Values estimated by a neural network for known or invented materials (not calculations):

Formula  Symmetry  System  Theory  Remark  (+1/0) CTL above the VBM [eV]
H21C21N5  P4bm, no. 100  Va(H) center  ML-r2SCAN+rVV10 with HSE06 band edges  further charges may be stable  0.4
SnS2  P6_3mc, no. 186  Zn(Sn) center  ML-HSE  further charges may be stable  0.6
Li4Ca4MnMoO10  P-1, no. 2  Zn(Li) center  ML-HSE  further charges may be stable  1.9
GaF3  P4/nmm, no. 129  Va(F) center  ML-r2SCAN with HSE06 band edges  further charges may be stable  5.9
Cd2GeSe4  I-4  Se on Cd's site  ML-r2SCAN+rVV10 with HSE06 band edges  further charges may be stable  0.5
Ca5Ga2As6  Pbam, no. 55  Rh(As) center  ML-HSE  further charges may be stable  0.1
Ta4Ir5As5  I-4, no. 82  Te(As) center  ML-HSE  further charges may be stable  1.5
GdTaO4  C2/c  Ta on Gd's site  ML-r2SCAN with HSE06 band edges  further charges may be stable  4.9
Ac2CaPtO6  P2_1/c, no. 14  Va(O) center  ML-r2SCAN with HSE06 band edges  further charges may be stable  1.2
BaCuScSe3  Cmcm, no. 63  Sc(Cu) center  ML-r2SCAN with HSE06 band edges  further charges may be stable  1.4
Sr2NiO3  Pnma, no. 62  Va(O) center  ML-DD-RSH-CAM  further charges may be stable  3.2
PtSi3P2  P1, no. 1  S(P) center  ML-DD-RSH-CAM  further charges may be stable  0.9